Surrogate-model predictions

Task: estimate the ML-estimated DFT-HSE06 result for a pair made of Si on the Hf site and In on the Hf site in polar orthorhombic HfO2 (Pca21).
Answer: E_b (Fermi energy at the conduction band edge, isolated defects minus complex) -0.03 eV